Estimates, from a fitted model

ML-estimated band gap [electron-volts]
Cd2GeS4 2.67
Ca3In(NbO4)3 4.05
K2H3C3N3O4 4.98
KCl0.9Br0.1 7.95
IF3 (P-1, No. 2) 3.02
Ga0.35In1.65Se3 1.95
NbIrPb 0.85
RbPbBr0.15Cl2.85 3.10
Ba2GeTe2S2 1.71
Ba4V2(Se2O7)3 2.89
Na3As0.1Sb0.9 1.06
Cs2AgBiBr1.87I4.13 2.01
C2S2.76O0.24 2.45
AgDyMo2O8 3.01
La2Ga0.33SbTe0.15S4.85 1.78
Ge0.6Si0.4O2 6.32
Eu0.97Sr0.03Te 2.13
Cu2CdGeS0.27Se3.73 (I-42m, No. 121) 1.29
Cd0.16Ga0.84P0.7O0.3 1.94
BiSBr0.29Cl0.71 1.85
Te3N2 1.15
LiLu(MoO4)2 3.87
Hg2.85Cd0.15Bi2S2Cl8 3.23
Sr3SnMnO6 2.57
Mn3Cu1.7Ca0.3O8 0.97
KY(WO3)2 0.87
GdYTi2O7 (C2/m, No. 12) 3.70
Cd(BSe2)2 2.86
BaMgGeSe4 2.48
MgCd2S3 3.21
Ba3Ta5.95Nb0.05Si4O26 4.28
K0.3Cs0.7Ag2TeO6 1.50